Surrogate-model predictions:

[ML-r²SCAN] Ti2MgN3 in P4/mmm, no. 123: plasma frequency = 4.48 eV
[ML-r²SCAN, quasi-harmonic to first order] Tm4NaN5 in I4/m, no. 87: mean linear thermal expansion at 300 K by r2SCAN = 9.8 10⁻⁶/K
[ML-RPBE] V6Sc5As4O20 in P21/c, no. 14, (100) surface plane: adsorption energy of H by RPBE = -0.14 eV
[ML-r²SCAN with HSE06 band edges] MgBa2Ge2O7 in P-421m, no. 113, gallium atom occupying a germanium lattice site (remark: further charges may be stable): transition level above valence band (+1/0) = 0.97 eV
[ML-HSE] MgZn7Fe16S32 in P-43m: predicted band gap = 1.59 eV
[ML-r²SCAN+D4] W2TiN2 in P-3m1: bulk modulus = 339 GPa
[an ML model of a learned potential] a-As10Ge25Se65: density = 3.96 g/cm³
[ML-r²SCAN] Ni2Mg2GeP in P-3m1, no. 164: energy of formation = -0.43 eV per atom